Rough figures, taken from calculations and perturbed at random

{"compound": "α-Al2O3", "system": "Cl substituting O and migrating via a O vacancy carrying total charge +1", "method": "approximate HSE06", "remark": "At the highest saddle the closed shell isn't the lowest electronic state", "rate-limiting migration barrier (within the (0 0 1) plane) [eV]": 4.44}